Approximate values: calculated results with some random noise added.

For a Zr monovacancy next to H in an interstitial position (V_Zr–H_i) in zircon (ZrSiO4), the metastable E_CBM - E(−2/−1) at the approximate HSE06 hybrid DFT level of theory is 3.5 eV.
Estimated E(−1/0) - E_VBM for substitutional Be next to substitutional O (Be_C–O_C) in diamond (carbon) (approximate HSE06 hybrid DFT): about 2.1 eV.
We report the approximate HSE06 hybrid DFT metastable E(+2/+3) - E_VBM for a Cl-on-O substitution next to H in an interstitial position (Cl_O–H_i) in baddeleyite (zirconium dioxide) as 0.3 eV.
Approximate HSE06 hybrid DFT predicts the metastable E_CBM - E(+4/+5) for S on O's site next to interstitial Li in beta-Ga2O3 (C2/m) (remark: S_O–Li_i(+5) may not be converged) to be 2.88 eV.
The approximate HSE06 hybrid DFT functional places the binding energy of the complex (neutral pair from neutral constituents, positive means attraction) for F on O's site next to Zr on Si's site in alpha-quartz SiO2 (P3221) (remark: the host may rearrange around F_O(0)) at about 0.53 eV.
Property: binding energy of the complex (neutral pair from neutral constituents, positive means attraction); system: Li on Zn's site next to Zn on Ga's site in InGaZnO4 (P2/m, an ordered alloy); approximate HSE06 hybrid DFT value: -0.20 eV.
Entry for B diffusing interstitially in zirconium orthosilicate (I4_1/amd, zircon-type, q=+3): approximate HSE06 hybrid DFT E_mig along [0 0 1] = 0.9 eV.
If you need the ΔEv (In0.3125Al0.4375Ga0.25N relative to In0.1875Ga0.8125N) for In0.3125Al0.4375Ga0.25N/In0.1875Ga0.8125N on ZnO(0001) (remark: this method failed a lab check: barrier for holes), approximate HSE06+SOC gives -0.18 eV.
Turning to a Ga-on-Hf substitution next to an Y-on-Zr substitution (Ga_Hf–Y_Zr) in HZO (Pc, long-range-ordered alloy), the approximate HSE06 hybrid DFT binding energy of the complex (neutral pair from neutral constituents, positive means attraction) amounts to about 1.41 eV.
Approximate r2SCAN+rVV10 with HSE06 band edges puts the ΔEc (SrCuAs relative to MnO2) for P63/mmc SrCuAs(10-10) on P42/mnm MnO2(100) at about 0.27 eV.
Approximate r2SCAN with HSE06 band edges puts the Ec − EF at the interface for V3Ge on top of Ga2AsSb (001) (remark: this method failed its lab check) at about 0.01 eV.
The approximate r2SCAN meta-GGA number for the relative energy of the most stable configuration found at 4.56 Å separation (q = 0, closest pair set to zero) of a La-on-Zr substitution next to a Nb-on-Zr substitution (La_Zr–Nb_Zr) in monoclinic zirconium dioxide (P2_1/c) is about 0.1 eV.
This section concerns the Zr–vacancy pair moving on the Al sublattice in aluminum oxide (R-3c, corundum, q=-2), whose three-dimensional migration energy in approximate HSE06 hybrid DFT is about 2.80 eV.
For the ΔEc (AlAs0.3125Sb0.6875 relative to In0.5625Al0.4375As) for the InAlAs (In content 56.25%)/AlAsSb (Sb content 68.75%) heterojunction on a (001) InP substrate, the approximate HSE06+SOC value is 0.5 eV.
Note that the approximate r2SCAN meta-GGA partitioning energy (bulk Ge minus bulk Si) for Sb in place of Ge or Si at the interface of Ge on Si(001) (1.69×10¹⁴ per cm²) is about 0.27 eV.
For hexagonal Si3N4 (10-10) on top of BaZnF4 (110), approximate r2SCAN+rVV10 with HSE06 band edges gives the ΔEv (Si3N4 relative to BaZnF4) as 2.19 eV.
The approximate HSE06 hybrid DFT prediction for the impurity transfer energy from bulk GaAs to bulk In0.25Ga0.75As of the In0.25Ga0.75As/GaAs(001) heterojunction with an interfacial Bi_As defect (1.56×10¹⁴/cm²) is about 0.05 eV.
In approximate r2SCAN meta-GGA, the unrelaxed interfacial separation energy per unit area associated with a crystalline TaN electrode on amorphous Al2O3, with 7 O/nm² at the interface (remark: a learned potential made the glass) is about 3.10 J m⁻².
